Predictions of a model fitted to DFT for materials that may not exist (not calculations).

When tetragonal Cs3ZnCl5 in I4/mcm is calculated with ML-r2SCAN+rVV10, the formation enthalpy is -2.10 eV per atom.
We ran ML-DFT (PBEsol) on the (021) surface of RuGe3 in Cmcm and found that its electron work function is 4.59 eV.
When LiFe2Cl6 in C2 (at 300 K) is calculated with ML-r2SCAN+U+rVV10, the lattice contribution to thermal conductivity in the isotopically pure limit is 1.17 W m-1 K-1.
We ran ML-HSE06 with spin–orbit coupling on an AlxGa1−xN (x = 0.625)/InxGa1−xN (x = 0.125) heterostructure, pseudomorphic on Al0.5Ga0.5N(0001) (remark: this method failed a lab check) and found that its VBM of Al0.625Ga0.375N relative to In0.125Ga0.875N is -0.68 eV.
We ran ML-hybrid DFT (HSE06) on monoclinic HfH2TeO6 in Cm and found that its estimated bandgap energy is 4.22 eV.
We ran ML-DFT (r2SCAN) on Cs6Na10Zn3Br22 in Pm and found that its high-frequency dielectric constant ε∞ (r2SCAN) is 2.75.
When triclinic Sr3LaZn12Cu in P-1 is calculated with ML-DFT (r2SCAN), the estimated bandgap energy is 0.00 eV.
When trigonal MnPdPtAl in P3m1 is calculated with ML-r2SCAN+rVV10, the direction-averaged coefficient of linear thermal expansion (CLTE) at 300 K is 10.4 ppm/K.
We ran ML-r2SCAN+rVV10 on amorphous silicon lanthanum oxynitride (La/(Si+La) = 0.39, N/(N+O) = 0.55) (remark: a learned potential made the glass) and found that its formation energy is -2.24 eV per atom.
We ran ML-DFT (r2SCAN) on hexagonal La2Fe13Co12Si11 in P-6m2 and found that its modulus of rigidity is 84 GPa.
We ran ML-DFT (r2SCAN) on the (001) surface of AgSc5Mg4W4O24 in Cm and found that its surface energy σ is 0.86 J/m^2.
When hexagonal LiTa4Bi8 in P63/mmc is calculated with ML-DFT (r2SCAN), the formation enthalpy is 0.06 eV per atom.